Crystal  Space group  System  Functional  Electron effective mass m* [m0]
triclinic C$_{2}$H$_{9}$ClAlN$_{3}$O$_{3}$Pd  No. 2  -  ML-r2SCAN+rVV10  7.3
monoclinic Y$_{8}$WSi$_{7}$O$_{28}$  No. 8  -  ML-DFT (r2SCAN)  11.4
orthorhombic Zn$_{3}$Ge$_{2}$B$_{4}$O$_{11}$  No. 62  -  ML-DFT (r2SCAN)  1.20
tetragonal BiSbOS$_{2}$  No. 129  -  ML-r2SCAN+rVV10  0.160
trigonal MgFeF$_{6}$  No. 149  -  ML-r2SCAN+U  8.0
rhombohedral BaMn(BS$_{3}$)$_{2}$  No. 167  -  ML-DFT (r2SCAN)  2.15
CaMgAgPSe6  P1  -  ML-r2SCAN+rVV10  0.82
orthorhombic PrCuSe$_{2}$  No. 62  -  ML-DFT (r2SCAN)  0.69
NaYS2  R-3m  -  ML-DFT (r2SCAN)  0.55
orthorhombic LaYB$_{2}$O$_{6}$  No. 26  -  ML-DFT (r2SCAN)  6.5
monoclinic MnSc$_{4}$Se$_{7}$  No. 8  -  ML-DFT (r2SCAN)  0.70
trigonal Si$_{6}$As$_{8}$Te$_{3}$  No. 157  carriers: electrons  ML-HSE06 with spin-orbit coupling where it matters, over all directions  0.34
orthorhombic strontium zinc oxysulfide  No. 61  -  ML-DFT (r2SCAN)  0.31
NaSr4Ru3O12  P63mc  -  ML-DFT (r2SCAN)  7.4
cubic Ba$_{2}$InRuO$_{6}$  No. 225  -  ML-DFT (r2SCAN)  2.37
Na2MgN2H2  Pbcn  -  ML-DFT (r2SCAN)  0.36